These calculated values have been blurred a little, so none is exact

{"compound": "BN", "space_group": "F-43m", "system": "mobile interstitial Pd, q = +2, zinc-blende, unpaired electrons: 2", "method": "approximate HSE06", "remark": "If the spin changes on the way, to 0 unpaired electrons, the barrier in r2SCAN could be as low as 2.29 eV; In HSE06 the form with 0 unpaired electrons is 0.10 eV lower, and its own barrier is 2.36 eV", "kinetic barrier to long-range diffusion (in all three dimensions) [eV]": 2.01}
{"compound": "MgO", "system": "interstitial Ar atoms, q = 0, rock-salt", "method": "approximate HSE06", "kinetic barrier to long-range diffusion (in all three dimensions) [eV]": 0.79}